Estimates, from a fitted model

For each compound: ML-estimated fundamental band gap [electron volts]; ML-estimated static permittivity; ML-estimated formation enthalpy [eV per atom]; ML-estimated Debye temperature θ_D [kelvin]
hexagonal ErI3O12 [P63/m] = 3.43 9.0 -0.76 270
CuGa2PSe2 = 1.68 11.2 -0.58 310
Tl2ZnSnTe4 = 0.68 26.2 -0.36 140
TaAgGeO5 = 3.62 25.0 -2.10 320
GeO1.6S0.4 = 4.46 6.7 -1.63 340
Ba2Cl2Cu0.1O2Zn0.9 = 2.93 12.5 -2.64 260
monoclinic Ni0.6Mn0.4PSe3 [C2/m] = 1.38 11.0 -0.37 190
Ho2C2Se2O5 [I4/mmm] = 3.38 9.0 -2.18 250